- Si0.515B0.294N0.191:H glass (32 at.% H, ρ = 2.279 g/cm³): ML-r2SCAN+rVV10 (remark: a learned potential made the glass; the potential biases the coordination) average number of nearest neighbors per atom 4.1
- amorphous Sb9Se91: ML-r2SCAN+rVV10 (remark: a learned potential made the glass) average number of nearest neighbors per atom 2.1
- non-crystalline iron-niobium-boron (74 at.% Fe, 14 at.% Nb and 12 at.% B): ML-r²SCAN (remark: a learned potential made the glass) average number of nearest neighbors per atom 12.4
- tantalum-hafnium-selenium glass (10 at.% Ta, 7 at.% Hf and 83 at.% Se): ML-r2SCAN+rVV10 (remark: a learned potential made the glass) average number of nearest neighbors per atom 3.1
- non-crystalline tungsten-tantalum-iron-boron (63 at.% W, 12 at.% Ta, 11 at.% Fe and 14 at.% B): ML-r²SCAN (remark: a learned potential made the glass) average number of nearest neighbors per atom 12.3
- non-crystalline nickel-silicon (77 at.% Ni and 23 at.% Si): ML-r²SCAN (remark: a learned potential made the glass) average number of nearest neighbors per atom 12.1
- Si:H glass (36 at.% H, ρ = 1.797 g/cm³): ML-r2SCAN+rVV10 (remark: a learned potential made the glass; the potential biases the coordination) average number of nearest neighbors per atom 4.0
- zirconium-titanium-boron glass (47 at.% Zr, 5 at.% Ti and 48 at.% B): ML-r²SCAN (remark: a learned potential made the glass) average number of nearest neighbors per atom 10.8
- non-crystalline iron-boron-phosphorus (73 at.% Fe, 18 at.% B and 9 at.% P): ML-r²SCAN (remark: a learned potential made the glass) average number of nearest neighbors per atom 12.0
- germanium-antimony-tellurium-selenium glass (56 at.% Ge, 22 at.% Sb, 19 at.% Te and 3 at.% Se): ML-r2SCAN+rVV10 (remark: a learned potential made the glass) average number of nearest neighbors per atom 3.4
- tin-germanium-selenium glass (8 at.% Sn, 33 at.% Ge and 59 at.% Se): ML-r2SCAN+rVV10 (remark: a learned potential made the glass) average number of nearest neighbors per atom 2.8
- non-crystalline zirconium-aluminum-boron (69 at.% Zr, 11 at.% Al and 20 at.% B): ML-r²SCAN (remark: a learned potential made the glass) average number of nearest neighbors per atom 11.7
- amorphous Ge34Te17Se32S17: ML-r2SCAN+rVV10 (remark: a learned potential made the glass) average number of nearest neighbors per atom 2.7
- Si0.113B0.097C0.79:H glass (38 at.% H, ρ = 2.623 g/cm³): ML-r2SCAN+rVV10 (remark: a learned potential made the glass; the potential biases the coordination) average number of nearest neighbors per atom 3.9
- amorphous Si57Ti23B16Co4 at 2.071 g/cm³: ML-r2SCAN+rVV10 (remark: a learned potential made the glass; the potential biases the coordination) average number of nearest neighbors per atom 5.7
- iron-tantalum-sulfur glass (65 at.% Fe, 20 at.% Ta and 15 at.% S): ML-r²SCAN (remark: a learned potential made the glass) average number of nearest neighbors per atom 11.8
- amorphous Co48Fe40La12: ML-r²SCAN (remark: a learned potential made the glass) average number of nearest neighbors per atom 12.2
- amorphous Zr36Co64: ML-r²SCAN (remark: a learned potential made the glass) average number of nearest neighbors per atom 12.2
- non-crystalline zirconium-nickel-titanium-phosphorus (52 at.% Zr, 25 at.% Ni, 17 at.% Ti and 6 at.% P): ML-r²SCAN (remark: a learned potential made the glass) average number of nearest neighbors per atom 12.2
- amorphous Ti46B34Nb20: ML-r²SCAN (remark: a learned potential made the glass) average number of nearest neighbors per atom 11.5
- non-crystalline iron-niobium-boron (77 at.% Fe, 16 at.% Nb and 7 at.% B): ML-r²SCAN (remark: a learned potential made the glass) average number of nearest neighbors per atom 12.5
- Si0.173B0.827:H glass (25 at.% H, ρ = 1.751 g/cm³): ML-r2SCAN+rVV10 (remark: a learned potential made the glass; the potential biases the coordination) average number of nearest neighbors per atom 5.6
- molybdenum-cobalt-nitrogen glass (72 at.% Mo, 9 at.% Co and 19 at.% N): ML-r²SCAN (remark: a learned potential made the glass) average number of nearest neighbors per atom 11.3
- indium-silver-selenium glass (40 at.% In, 4 at.% Ag and 56 at.% Se): ML-r2SCAN+rVV10 (remark: a learned potential made the glass) average number of nearest neighbors per atom 3.8
- amorphous Zr44Y39Ti17: ML-r²SCAN (remark: a learned potential made the glass) average number of nearest neighbors per atom 12.1
- tantalum-boron-nitrogen glass (10 at.% Ta, 19 at.% B and 71 at.% N): ML-r²SCAN (remark: a learned potential made the glass) average number of nearest neighbors per atom 4.6
- non-crystalline molybdenum-tantalum-nickel (79 at.% Mo, 14 at.% Ta and 7 at.% Ni): ML-r²SCAN (remark: a learned potential made the glass) average number of nearest neighbors per atom 12.9
- lead-boron-phosphorus glass (40 at.% Pb, 48 at.% B and 12 at.% P): ML-r²SCAN (remark: a learned potential made the glass) average number of nearest neighbors per atom 6.8
- amorphous Mo44Si19Ta28Co9: ML-r²SCAN (remark: a learned potential made the glass) average number of nearest neighbors per atom 12.5
- amorphous Fe50Co38P12: ML-r²SCAN (remark: a learned potential made the glass) average number of nearest neighbors per atom 12.5
- non-crystalline zirconium-aluminum-titanium-niobium (55 at.% Zr, 30 at.% Al, 8 at.% Ti and 7 at.% Nb): ML-r²SCAN (remark: a learned potential made the glass) average number of nearest neighbors per atom 12.2
- non-crystalline molybdenum-nickel (74 at.% Mo and 26 at.% Ni): ML-r²SCAN (remark: a learned potential made the glass) average number of nearest neighbors per atom 12.6